Machine-learning estimates, not calculations

Task: estimate the ML-predicted r2SCAN+rVV10 result for orthorhombic Bi2S3(100) on top of rhombohedral CsICl2(01-12).
Answer: ideal work of separation 0.21 J/m^2

Q: What does ML-predicted r2SCAN+rVV10 give for Fd-3m YNi2(111) on Fm-3m PbS(100) (remark: this method failed a lab check: work of separation)?
A: The ideal work of separation is 2.31 J/m^2.

Task: estimate the ML-predicted r2SCAN+rVV10 result for hexagonal MoTe2(0001) on top of monoclinic ZnV2O6(001).
Answer: ideal work of separation 0.23 J/m^2

Q: What does ML-predicted r2SCAN+rVV10 give for B2 TlCl(110) on top of orthorhombic RuSb2(010)?
A: The ideal work of separation is 0.58 J/m^2.

Task: estimate the ML-predicted r2SCAN+rVV10 result for P63/mmc Lu(0001) on Imm2 Cu2SnTe3(010).
Answer: ideal work of separation 2.22 J/m^2

Task: estimate the ML-predicted r2SCAN+rVV10 result for tetragonal CuGaS2(110) on top of orthorhombic MgGeN2(010).
Answer: ideal work of separation 0.9 J/m^2

Task: estimate the ML-predicted r2SCAN+rVV10 result for B2 TmTl(110) on top of cubic PbTe(110) (remark: this method failed a lab check: work of separation).
Answer: ideal work of separation 1.24 J/m^2

Task: estimate the ML-predicted r2SCAN+rVV10 result for Fm-3m NdSe(100) on P63/mmc PtSn(10-11).
Answer: ideal work of separation 2.09 J/m^2